| compound | space group | system | method | formation energy of a close antisite pair [eV] |
|---|---|---|---|---|
| tungsten disulfide | P6$_3$/mmc | S–W antisite pair, charge: 0 | ML-r2SCAN+rVV10 | 9.91 |
| MnCo3 | Pm-3m | Mn and Co on each other's sites, charge: 0 | ML-r²SCAN | 0.46 |